Estimates for ideal, clean interfaces

ML-predicted r2SCAN+rVV10 run on Pm-3m NbO(100) on Pnma SrZrO3(010) (remark: this method failed a lab check: work of separation) finished: separation work = 3 J/m²